# Output of a DFT surrogate for known or invented materials (not first-principles results)

| formula | space group | theory | remark | highest optical phonon frequency at Γ [cm^-1] |
|---|---|---|---|---|
| Cu1 O7 P2 Sr1 | P-4m2 | ML-r2SCAN meta-GGA | without LO-TO splitting | 1188 |